trigonal Ca$_6$La$_2$Mg$_2$AgPd$_{22}$ (#156) by ML-DFT (r2SCAN) => root-mean-square Fermi velocity 3.3 ×10⁵ m/s
tetragonal Mg$_3$Ga$_3$IrPt$_7$ (#139) by ML-DFT (r2SCAN) => ρλ product along the least favorable axis 32 ×10⁻¹⁶ Ω m²
monoclinic Li$_5$TaMo$_5$Se$_8$ (#5) by ML-DFT (r2SCAN) => cohesion energy 4.3 eV per atom
orthorhombic CsK$_2$Na$_2$EuI$_7$ (#55) by ML-r2SCAN+rVV10 shifted to the HSE06 gap => refractive index n$_c$ at 589 nm 1.8